Estimates, from a fitted model

Columns: ML-estimated bandgap [eV]; ML-estimated highest phonon frequency [cm^-1]
HgMgSi$_2$As$_4$ = 1.5 411
CsBaPS$_4$ = 4.0 573
SnZn$_7$Na$_8$S$_{13}$ = 3.1 387
Bi$_{6.96}$Cr$_{0.04}$O$_5$F$_{11}$ = 4.0 604
Na$_{1.95}$Zn$_{1.1}$Ge$_{0.864}$Sb$_{0.096}$Se$_4$ = 2.3 301
Rb$_2$SnP$_2$Se$_6$ = 2.0 474
Er$_2$CsS$_7$As = 2.5 455
BiFeS3O9 = 2.6 1134